Surrogate-model predictions

A nearest-neighbor pair of N substituting for O and Cl at an O site in hafnon, HfSiO4 was studied in surrogate HSE06 (remark: shallow levels aren't counted), where its transition level below conduction band (+5/+3) equals 6.68 eV.
Within ML-predicted HSE06, Ta substituting for In with Ga occupying one P site as its nearest neighbour in zinc-blende InP (remark: shallow levels aren't counted) is found to have a +1/0 level below the conduction band minimum of 0.84 eV.
The nearest-neighbour pair of As occupying one Si site and the Sb-on-C substitution in 4H-SiC was studied in ML-HSE06 (remark: shallow levels aren't counted), where its +2/0 transition level relative to the CBM (downward) equals 0.38 eV.
Substitutional Si on the N site and one Na atom in an interstitial position side by side in cubic BN was studied in estimated HSE06 (remark: shallow levels aren't counted), where its CBM-referenced depth of ε(+1/0) equals 4.19 eV.
Within estimated HSE06, the nearest-neighbour pair of a single C atom replacing N and Sn at a site normally held by Al in wurtzite AlN (remark: shallow levels aren't counted) is found to have a depth of the +4/+1 level below the CBM of 5.55 eV.
Within ML-predicted HSE06, Re replacing a Ga atom beside substitutional Al on the Zn sublattice in crystalline InGaZnO4, with Ga and Zn ordered in rows (remark: shallow levels aren't counted) is found to have a distance of the +4/+3 level below the conduction band of 1.51 eV.
Within estimated HSE06, a single Mn interstitial adjacent to a vacancy on the Al sublattice in α-Al2O3 (remark: shallow levels aren't counted) is found to have a CBM-referenced depth of ε(+1/0) of 6.13 eV.
Within ML-HSE06, Re on Zn's site next to Ta on Zn's site in wurtzite ZnO (remark: shallow levels aren't counted) is found to have a +4/+3 transition level relative to the CBM (downward) of 1.26 eV.
Mo in place of one Hf atom paired with Y in place of one Hf atom in monoclinic HfO2 (P21/c) was studied in ML-HSE06 (remark: shallow levels aren't counted), where its CBM-referenced depth of ε(-1/-2) equals 0.87 eV.
Ba on the Zr sublattice in the first coordination shell of Ag on the Zr sublattice in monoclinic ZrO2 (P21/c) was studied in estimated HSE06 (remark: shallow levels aren't counted), where its depth of the 0/-1 level below the CBM equals 4.35 eV.
Within ML-estimated HSE06, F on the O site next to Lu in place of one Hf atom in HfZrO4 (Pc) (an ordered alloy) (remark: shallow levels aren't counted) is found to have a distance of the +1/0 level below the conduction band of 5.15 eV.
Within ML-predicted HSE06, As on O's site next to C on O's site in beta-Ga2O3 (C2/m) (remark: shallow levels aren't counted) is found to have an energy of the +5/+3 transition below the conduction band bottom of 3.13 eV.